Estimated by a model fitted to DFT

[ML-HSE] Y3Al5O12 (Ia-3d), vanadium migration by the interstitial mechanism, garnet, charge 0: migration barrier = 0.85 eV
[surrogate HSE] rhombohedral lanthanum aluminate (R-3c), H in an interstitial position paired with Li at the La position: binding energy (neutral pair from neutral constituents, positive if bound) = 5.89 eV
[ML-HSE] beta-gallium oxide, vanadium in an interstitial position paired with H in an interstitial position: binding energy (E_F = E_v + E_g/2, positive if bound) = -0.59 eV
[estimated HSE] zincblende cadmium telluride (F-43m), Sn at the Cd position paired with Mg at the Cd position: binding energy (Mg_Cd^0 + Sn_Cd^2+ ⇌ (Mg_Cd–Sn_Cd)^2+, positive if bound) = 0.07 eV
[ML-estimated r²SCAN] WC-type tantalum nitride, vacancy-mediated Cl diffusion on the Ta sublattice: migration barrier = 3.76 eV
[estimated r²SCAN] bcc tantalum, vacancy-mediated In diffusion on the Ta sublattice: migration barrier = 0.98 eV
[ML-predicted HSE] zincite (zinc oxide), Li in an interstitial position paired with H in an interstitial position (remark: shallow levels aren't counted): charge-state transition level (2+/0) referenced to the VBM = 2.52 eV
[ML-HSE] c-boron arsenide, C in an interstitial position paired with Y at the B position (remark: shallow levels aren't counted): charge-state transition level (2+/0) referenced to the VBM = 0.25 eV
[ML-estimated HSE] ceria (CeO2) (Fm-3m), Be on Ce's site next to Mg on Ce's site: binding energy (Be_Ce^+ + Mg_Ce^0 ⇌ (Be_Ce–Mg_Ce)^+, positive if bound) = 1.15 eV
[surrogate HSE] monoclinic hafnium oxide, interstitial O paired with Cu in an interstitial position: binding energy (Cu_i^2+ + O_i^0 ⇌ (Cu_i–O_i)^2+, positive if bound) = 0.26 eV
[ML-HSE] zincblende gallium arsenide, Hf at the Ga position paired with F at the As position: binding energy (p-type limit, E_F = E_v, positive if bound) = -0.2 eV
[ML-HSE] ordered Hf0.5Zr0.5O2 (Pc), O-site vacancy paired with Ge at the Zr position, an ordered alloy (remark: shallow levels aren't counted): charge-state transition level (2+/0) under the CBM = 2.16 eV
[estimated HSE] zinc-blende GaSb (F-43m), Sc on Ga's site next to Te on Sb's site: binding energy (Sc_Ga^0 + Te_Sb^+ ⇌ (Sc_Ga–Te_Sb)^+, positive if bound) = 0.19 eV
[ML-HSE] 3C-silicon carbide, vacancy-mediated Ta diffusion on the C sublattice, 2- charge state: migration barrier = 4.48 eV
[ML-HSE] boron nitride (BN) (F-43m), Ni in an interstitial position paired with H in an interstitial position: binding energy (H_i^- + Ni_i^0 ⇌ (H_i–Ni_i)^-, positive if bound) = 1.2 eV
[ML-estimated HSE] corundum (alumina), F in an interstitial position paired with Cu in an interstitial position: binding energy (p-type limit, E_F = E_v, positive if bound) = -0.44 eV